1. (100) monoclinic Ca14Zr7NbBi2O26 surface (C2), from the bulk band edges: ML-r²SCAN valence band maximum below the vacuum level 2.4 eV
2. (001) tetragonal Dy2Zr2O5S2 surface (I4/mmm), from the bulk band edges: ML-HSE06 (remark: 4f levels left out) valence band maximum below the vacuum level 7.1 eV
3. (001) monoclinic ScSe3 surface (P21/m), from the bulk band edges: ML-HSE06 valence band maximum below the vacuum level 6.0 eV
4. (010) orthorhombic K2PbCl4 surface (Pbam), from the bulk band edges: ML-HSE06 valence band maximum below the vacuum level 6.2 eV
5. (100) monoclinic Ni2Ti3O8 surface (C2/m), from the bulk band edges: ML-HSE06 valence band maximum below the vacuum level 6.7 eV
6. LaF3 (P63/m), (21-30) surface, from the bulk band edges: ML-r²SCAN valence band maximum below the vacuum level 9.2 eV
7. (112) tetragonal BaCdTe2 surface (P-4m2), from the bulk band edges: ML-HSE06 valence band maximum below the vacuum level 5.0 eV
8. (010) orthorhombic ScSbO4 surface (Cmcm), from the bulk band edges: ML-HSE06 valence band maximum below the vacuum level 9.2 eV
9. (20-1) triclinic Ag2Hg4AsPO8 surface (P-1), from the bulk band edges: ML-HSE06 valence band maximum below the vacuum level 6.7 eV
10. BaCu4Te3 (Cmcm), (010) surface, from the bulk band edges: ML-r²SCAN valence band maximum below the vacuum level 2.7 eV
11. (20-21) trigonal BiPtSbO6 surface (P-31c), from the bulk band edges: ML-HSE06 valence band maximum below the vacuum level 6.9 eV
12. DyNiPtO4 (P-1), (001) surface, from the bulk band edges: ML-HSE06 (remark: 4f levels left out) valence band maximum below the vacuum level 6.0 eV
13. Zn5Sb2Ru4S4O13 (P-31m), (0001) surface, from the bulk band edges: ML-HSE06 valence band maximum below the vacuum level 5.7 eV
14. (10-1) monoclinic BeAg2SnSe2S2 surface (C2), from the bulk band edges: ML-HSE06 valence band maximum below the vacuum level 6.2 eV
15. (10-10) 6H-perovskite Ba3CaRu2O9 surface, from the bulk band edges: ML-HSE06 valence band maximum below the vacuum level 3.8 eV
16. ScGaN2 (P2/m), (20-3) surface, from the bulk band edges: ML-HSE06 valence band maximum below the vacuum level 4.9 eV
17. MgCdSe2 (R-3m), (10-14) surface, from the bulk band edges: ML-HSE06 valence band maximum below the vacuum level 5.5 eV
18. (210) monoclinic TlSb6I3O18 surface (P2/m), from the bulk band edges: ML-HSE06 valence band maximum below the vacuum level 7.1 eV
19. (041) orthorhombic SiSbAs surface (Pbam), from the bulk band edges: ML-r²SCAN valence band maximum below the vacuum level 5.0 eV
20. (100) monoclinic CrMoO4 surface (C2/c), from the bulk band edges: ML-HSE06 valence band maximum below the vacuum level 6.5 eV
21. (010) monoclinic RuAs2 surface (P21/c), from the bulk band edges: ML-r²SCAN valence band maximum below the vacuum level 5.5 eV
22. (120) monoclinic Na2MgPuS4 surface (P2/m), from the bulk band edges: ML-HSE06 valence band maximum below the vacuum level 5.8 eV
23. (10-11) rhombohedral Bi3LaTe6 surface (R-3m), from the bulk band edges: ML-HSE06 valence band maximum below the vacuum level 5.4 eV
24. (101) triclinic InGa2P3Se4S8 surface (P-1), from the bulk band edges: ML-r2SCAN+rVV10 valence band maximum below the vacuum level 6.3 eV
25. BiCdO2Cl (P21/m), (201) surface, from the bulk band edges: ML-HSE06 valence band maximum below the vacuum level 7.2 eV
26. C22H25NO5S (P1), (-111) surface, from the bulk band edges: ML-HSE06 valence band maximum below the vacuum level 6.1 eV
27. (101) tetragonal KNaAmNbO5 surface (P4/nmm), from the bulk band edges: ML-HSE06 valence band maximum below the vacuum level 3.9 eV
28. (100) orthorhombic Eu(BH4)2 surface (Pbcn), from the bulk band edges: ML-HSE06 valence band maximum below the vacuum level 5.3 eV
29. (10-3) monoclinic AlIn2BS6 surface (Cm), from the bulk band edges: ML-HSE06 valence band maximum below the vacuum level 6.9 eV
30. (110) tetragonal MgSiN2 surface (I-42d), from the bulk band edges: ML-r²SCAN valence band maximum below the vacuum level 6.0 eV
31. (0001) trigonal SrCa2N2 surface (P3m1), from the bulk band edges: ML-HSE06 valence band maximum below the vacuum level 2.4 eV
32. (011) monoclinic MnSiF6 surface (P21/c), from the bulk band edges: ML-HSE06 valence band maximum below the vacuum level 9.3 eV